Ca5Rh2SF15 (I-4) by ML-r²SCAN => zero point energy 50 meV/atom
Hf7TeO16 (Pc) by ML-r²SCAN => zero point energy 66 meV/atom
MgTiN2 (I41/amd) by ML-r²SCAN => zero point energy 75 meV/atom
CdCr5Se8 (F-43m) by ML-r²SCAN => zero point energy 30 meV/atom
MgSnS2 (R-3m) by ML-r²SCAN => zero point energy 30 meV/atom
La$_4$Cu$_4$O$_9$ (Pmm2) by ML-r2SCAN+U => zero point energy 49 meV/atom
YAgSeS (P$\bar{4}$2m) by ML-r2SCAN+rVV10 => zero point energy 27 meV/atom
CdInCrO$_4$ (Cmcm) by ML-r²SCAN => zero point energy 62 meV/atom
NpI$_3$ (Cmcm) by ML-r2SCAN+rVV10 => zero point energy 15 meV/atom
LaNiTl$_4$ (Cmcm) by ML-r²SCAN => zero point energy 14 meV/atom
TmOF (P2$_1$/c) by ML-r²SCAN => zero point energy 55 meV/atom
BaSm$_2$ZnO$_5$ (Pnma) by ML-r²SCAN => zero point energy 49 meV/atom
NH$_4$Co(HSO$_2$)F$_2$ (C2/c) by ML-r2SCAN+U+rVV10 => zero point energy 172 meV/atom
Li$_2$RuTeO$_6$ (Pnn2) by ML-r²SCAN => zero point energy 73 meV/atom
CsNdPdO$_3$ (C2/m) by ML-r²SCAN => zero point energy 46 meV/atom
Hf$_2$O(AsO$_4$)$_2$ (C2/m) by ML-r²SCAN => zero point energy 75 meV/atom
MnPdRhS$_4$ (Imma) by ML-r2SCAN+rVV10 => zero point energy 43 meV/atom
ZnFeC$_2$ (Pna2$_1$) by ML-r²SCAN => zero point energy 80 meV/atom
Rb$_3$Mo$_2$O$_8$ (C2/c) by ML-r2SCAN+U => zero point energy 57 meV/atom
Cu$_2$ZnCoTe$_2$S$_2$ (C2) by ML-r²SCAN => zero point energy 31 meV/atom
Mg$_2$Al$_4$Si$_3$P$_9$N (P2) by ML-r²SCAN => zero point energy 60 meV/atom
Mo$_2$CdSbO$_6$ (R$\bar{3}$m) by ML-r²SCAN => zero point energy 62 meV/atom
TiOBr (Pmmn) by ML-r2SCAN+U+rVV10 => zero point energy 50 meV/atom
NaZnHP2O7 (P-1) by ML-r2SCAN+U => zero point energy 105 meV/atom